Machine-learning estimates, not calculations

With ML-r2SCAN+rVV10, we obtain for TaB₂(10-11) grown on Ru(0001) an interface separation energy of 4.2 J m⁻².